At the ML-HSE06 level, Y2V4O9 (C2/c) shows an electronic polarisability of 23.0 Å³ per formula unit.

According to ML-r2SCAN+U, LiV₃OF₁₃ (C2/c) has a distance to the next conduction band of its spin of 0.01 eV.